Machine-learned estimates follow: all values approximate what the named method would give, and none is a calculation or measurement. Some random noise has been added.

As for Sn on a host lattice site located at the SiGe(001)/Gd3Si5 boundary (remark: an idealized interface), the dopant segregation energy (positive if the dopant prefers the semiconductor interior to every interface site) with ML-estimated r2SCAN comes out at -0.2 eV.
The ML-estimated HSE06 result for the neutral binding energy (referenced to the two isolated neutral defects, positive if pairing is favoured) of SiGe (F-43m) containing vanadium substituting for Ge and the Be_Si substitutional defect as nearest neighbours is 1.16 eV.
Here the neutral-pair binding energy for the nearest-neighbour configuration of an extra Co atom between lattice sites and one Ni atom in an interstitial position in bixbyite Y2O3 is given by ML-estimated HSE06 as 1.2 eV.
With the ML-estimated r2SCAN+rVV10 functional, the work of separation (relaxed, with the impurity staying on whichever surface gives the lower energy) for the Mo(110)/TaN-ended ε-Fe2N-type Ta2N(11-21) junction incorporating 7.8 atoms/nm² of F (remark: this method has passed no lab check, and failed one on pairs that react) works out to 1.10 J/m2.
Going by ML-estimated r2SCAN, the segregation energy for B substituting for Si sitting between the Nb3Pt film and the Si(001) surface (remark: an idealized interface) should be -0.7 eV.
In ML-estimated HSE06, the interstitial trapping energy associated with the vacancy-centred Si2V cluster in germanium after capturing interstitial Co (remark: all defects neutral) is 4.3 eV.
In the case of HfO2(001) (tetragonal zirconia structure) covered first with 7.9e14 B atoms per square centimetre and then with Rh(001) (remark: this method failed a lab check: a work of adhesion's change between two substrates), the relaxed interfacial work of separation from ML-estimated r2SCAN+rVV10 is 1.8 J/m2.
At the ML-estimated HSE06 level, the neutral-pair binding energy for the nearest-neighbour configuration of B on the Ge sublattice and an interstitial Zn atom in germanium is 1.1 eV.
When the Y3Au2/Si(001) heterointerface hosting the Pt interstitial (remark: an idealized interface) is treated with ML-estimated r2SCAN, the segregation energy (dopant energy at the best interface site minus that inside the semiconductor) is about -2.6 eV.
The pairing energy (isolated neutral defects minus neutral pair, positive if bound) obtained with ML-estimated HSE06 for interstitial Sc taken up by a vacant Sb site in zinc-blende GaSb is 1.7 eV.
Density functional theory with ML-estimated HSE06 puts the pairing energy (isolated neutral defects minus neutral pair, positive if bound) for the nearest-neighbour configuration of the Li_Cu substitutional defect and an interstitial Li atom in cuprite Cu2O at 1.4 eV.
The ML-estimated HSE06 prediction for the defect-pair binding energy of the 1NN complex of interstitial Li with a single Ag interstitial in orthorhombic Si2N2O (remark: all defects neutral) is 1.48 eV.
The ML-estimated r2SCAN data give the interfacial segregation energy (energy at the preferred interface site, taking the semiconductor interior as zero) for Zn on Ge(001) with one C atom in place of a host Ge atom at the interface (remark: an idealized interface) as -0.3 eV.
For Cr(110) on VSi-ended V3Si(001) (A15 structure) with a sheet density of 2.3e14 C atoms per cm² where the two meet (remark: not checked against measurements), the relaxed film-substrate work of separation expected from ML-estimated r2SCAN is 4.7 J/m².
If ML-estimated HSE06 is used for the Fe_Ge substitutional defect immediately neighbouring one Au atom in place of a host Ge atom in Ge (Fd-3m), the resulting defect-pair binding energy (all species neutral, positive for attraction) is 0.29 eV.
